Hf4AlSnC2 in P-6m2, no. 187 | ML-r2SCAN | interband ε2 (2 eV): 16.2
ZrV2Ga15Ir in I4/mmm, no. 139 | ML-r2SCAN | resistivity times mean free path along worst axis: 39.3 ×10⁻¹⁶ Ω m²
Zn2TeS in P-4m2, no. 115, at T = 300 K | ML-r2SCAN+rVV10 | lattice thermal diffusivity: 7.8 mm²/s
K2Al2S7 in C2/c, no. 15, at T = 300 K | ML-r2SCAN | lattice thermal diffusivity: 0.70 mm²/s